{"formula": "RaHgSe₂", "sg": "Pmn2₁", "xc": "ML-evGW0", "estimated E_gap [eV]": 1.91}
{"formula": "IrTe₂ contact to single-layer ZrNCl", "xc": "ML-r2SCAN+rVV10 with HSE06 band edges", "remark": "this method failed a lab check", "barrier height Φ_Bn [eV]": 0.45}
{"formula": "LaIr₂Ge₂", "sg": "I4/mmm", "case": "(1 0 4) slab", "xc": "ML-r²SCAN", "E_vac − E_F [eV]": 3.91}
{"formula": "amorphous Si52La26Mg14Cs8 oxide", "xc": "ML-r2SCAN+rVV10", "remark": "a learned potential made the glass", "density (d) [g/cm^3]": 3.93}
{"formula": "Sr₂BaHgSnBi", "sg": "C2/m", "xc": "ML-r²SCAN", "shear modulus G [GPa]": 18.6}
{"formula": "BaCa₂La₆O₁₂", "sg": "P6̄", "xc": "ML-r²SCAN", "ε_∞": 4.21}
{"formula": "Na", "sg": "Im-3m", "case": "(111) surface", "xc": "ML-r²SCAN", "E_vac − E_F [eV]": 2.64}
{"formula": "Si₅As₂", "sg": "C2/m", "case": "temperature: 300", "xc": "ML-r²SCAN", "isotropic average of the lattice thermal conductivity tensor at 300 K without isotopic disorder (phonon Boltzmann equation, r2SCAN meta-GGA) [W m-1 K-1]": 36}
{"formula": "CaLa₂Rh₄Zn₃", "sg": "P4̄m2", "xc": "ML-HSE06", "estimated E_gap [eV]": 0.00}
{"formula": "Ca₆Ga₂Ge₃Te₁₂Au", "sg": "I4̄2m", "xc": "ML-r2SCAN+rVV10", "bulk modulus B [GPa]": 38.2}
{"formula": "Sc₂Mg₃Ni₂", "sg": "Cmmm", "xc": "ML-r²SCAN", "ΔE_f [eV atom⁻¹]": -0.25}
{"formula": "amorphous Ga₂₂Si₅Te₇₃", "xc": "an ML model of a learned potential", "mass per unit volume [g/cm^3]": 5.20}
{"formula": "CuIrSiS₄", "sg": "Imma", "case": "(1 1 0) slab, from the bulk band edges", "xc": "ML-HSE06", "ionization potential (IP) [eV]": 6.05}
{"formula": "Sr₃V₂O₈ (011̄2) (R3̄m)/CaF₂ (111) (Fm3̄m) stack", "xc": "ML-r2SCAN+rVV10", "remark": "this method failed a lab check", "interface separation energy [J/m2]": 0.85}
{"formula": "Ti (0001) (P6₃/mmc)/Cs₂S₃ (010) (Cmc2₁) interface, coincidence cell 4", "xc": "ML-r2SCAN+rVV10 with HSE06 band edges", "remark": "this method failed a lab check", "barrier height Φ_Bn [eV]": 1.01}
{"formula": "ZrSiTe contact to single-layer PbI₂", "xc": "ML-r2SCAN+rVV10", "unrelaxed separation energy per unit area [J/m2]": 0.19}
{"formula": "Ca3Ge2O7", "sg": "Cmc21", "xc": "ML-r²SCAN", "effective hole mass [m₀]": 5.8}
{"formula": "K₆GdHg₈CF₂₅", "sg": "P2₁2₁2₁", "xc": "ML-r2SCAN+rVV10", "bulk modulus B [GPa]": 39.5}
{"formula": "a-SiZnO₃ on top of 4H-SiC", "xc": "ML-r2SCAN with hybrid band edges", "remark": "a learned potential made the glass; this method failed a lab check", "CBO (SiZnO₃ minus 4H-SiC) [eV]": 0.48}
{"formula": "MoO₂ (100) (P4₂/mnm)/Si₂N₂O (110) (Cmc2₁) interface", "xc": "ML-r2SCAN+rVV10 with HSE06 band edges", "remark": "this method failed a lab check", "barrier height Φ_Bn [eV]": 4.64}
{"formula": "K₂SiF₆ (111) (Fm3̄m)/AgAlTe₂ (110) (I4̄2d) stack", "xc": "ML-r2SCAN+rVV10", "remark": "this method failed a lab check", "interface separation energy [J/m2]": 0.12}
{"formula": "Ca3MgBi2", "sg": "P-3m1", "xc": "ML-r²SCAN", "ΔE_f [eV atom⁻¹]": -0.76}
{"formula": "ScTaC₂", "sg": "I4₁/amd", "xc": "ML-r2SCAN+rVV10", "bulk modulus B [GPa]": 249}
{"formula": "Y₂BiIrO₈", "sg": "P2", "xc": "ML-HSE06", "estimated E_gap [eV]": 1.68}
{"formula": "amorphous Ti48Fe24Ta15Al13 oxide", "xc": "ML-r²SCAN", "remark": "a learned potential made the glass", "zero-frequency dielectric constant": 21.1}
{"formula": "ordered Cd₀.₅Zn₀.₅Se₀.₅S₀.₅", "sg": "R3m", "xc": "ML-r²SCAN", "isotropic average of the lattice thermal conductivity tensor at 300 K without isotopic disorder (phonon Boltzmann equation, r2SCAN meta-GGA) [W m-1 K-1]": 8.7}
{"formula": "YMgPt₂Si₄", "sg": "Amm2", "xc": "ML-r²SCAN", "ΔE_f [eV atom⁻¹]": -0.77}
{"formula": "In₂BiTiF₈", "sg": "P1̄", "case": "(1̄ 1 1) slab, from the bulk band edges", "xc": "ML-HSE06", "ionization potential (IP) [eV]": 5.19}
{"formula": "amorphous Si₀.₆₆Ta₀.₃₄O₁.₆₃₂N₀.₃₅₈", "xc": "an ML model of a learned potential", "mass per unit volume [g/cm^3]": 4.13}
{"formula": "amorphous Ge₂₄Sb₃₆Se₄₀", "xc": "ML-r2SCAN+rVV10", "remark": "a learned potential made the glass", "elastic modulus [GPa]": 27.3}
{"formula": "amorphous (TiO₂)₀.₅₅(ZrO₂)₀.₃₃(ZnO)₀.₁₂", "xc": "ML-r2SCAN with HSE06's shift", "remark": "a learned potential made the glass; this method failed a lab check", "estimated optical band gap (Tauc) [eV]": 4.18}
{"formula": "SrHfO₃/Bi₀.₅Y₀.₅ScO₃ heterojunction grown on KSbO₃(001)", "xc": "an ML model of a dielectric-dependent hybrid + SOC", "remark": "this method failed a lab check", "conduction band offset ΔE_c (positive if lower in SrHfO₃) [eV]": -0.68}